Crystal & Symmetry & Theory & Remark & Result \\
\hline
orthorhombic Sn2Cd2MgSe5S2 & Imm2 & ML-HSE06+D3 & - & ion-clamped dielectric constant 6.9 \\
VB2/Si(111) stack & - & ML-r2SCAN with HSE06 band edges & this method failed a lab check & ΦBn 0.6 eV \\
amorphous Ta56Si19Bi17Y8 oxide & - & ML-r2SCAN with HSE06's shift & a learned potential made the glass; this method failed a lab check & predicted Tauc gap 4.6 eV \\
Zn0.1875Cd0.8125S0.9375Se0.0625–InP0.5Sb0.5 heterointerface grown on InAs(001) & - & ML-HSE06+SOC & this method failed a lab check & conduction band offset of the second layer with respect to the first layer 0.1 eV \\